Learned estimates of DFT results (not simulated directly):

According to ML-r2SCAN meta-GGA, orthorhombic praseodymium hafnium oxide Pr2HfO5 (Pnma, #62) has a Poisson ratio of 0.308. At the ML-r2SCAN meta-GGA level, tetragonal intermetallic Rh4MgCo5 (P4/mmm, #123) shows a Poisson ratio of 0.304. At the ML-r2SCAN meta-GGA level, rhombohedral Mg2Al7Ga3Pd7W3 (R3, #146) shows a Poisson ratio of 0.307. According to ML-r2SCAN meta-GGA, fergusonite samarium niobate has a Poisson ratio of 0.319.